Surrogate-model predictions

| crystal | space group | system | method | remark | result |
|---|---|---|---|---|---|
| monoclinic ZrO$_2$ | - | defect pair of Nb incorporated on the Zr sublattice and Ta incorporated on the Zr sublattice | surrogate HSE06 | shallow levels aren't counted | transition level above valence band (+1/0) 4.23 eV |
| β-Ga$_2$O$_3$ | #12 | defect pair of Fe incorporated on the Ga sublattice and interstitial Na | surrogate HSE06 | shallow levels aren't counted | transition level above valence band (+2/+1) 0.33 eV |
| zinc blende GaAs | - | defect pair of Cu incorporated on the Ga sublattice and interstitial Ni | ML-HSE06 | shallow levels aren't counted | transition level above valence band (-1/-2) 0.88 eV |
| 4H-SiC | - | defect pair of As incorporated on the C sublattice and As incorporated on the Si sublattice | estimated HSE06 | shallow levels aren't counted | transition level above valence band (+2/+1) 2.62 eV |
| wurtzite AlN | - | defect pair of Zn incorporated on the Al sublattice and interstitial Cr | ML-HSE06 | shallow levels aren't counted | transition level above valence band (+3/+2) 0.07 eV |
| alpha-quartz SiO$_2$ | #154 | defect pair of a Si monovacancy and interstitial Na | estimated HSE06 | shallow levels aren't counted | transition level above valence band (-1/-2) 4.41 eV |
| monoclinic HfO2 | P21/c | interstitial C next to interstitial Li | ML-predicted HSE06 | shallow levels aren't counted | transition level above valence band (+1/-1) 3.25 eV |
| wurtzite ZnO | #186 | defect pair of interstitial Li and interstitial Mn | estimated HSE06 | shallow levels aren't counted | transition level above valence band (+1/0) 2.47 eV |